Surrogate-model predictions for real and hypothetical materials (not simulated directly).

Calculations on orthorhombic PbTe₂O₇ (P2₁2₁2₁) with ML-PBEsol+U yield a maximum clamped-film piezoelectric constant e31,f of 0.41 C m⁻².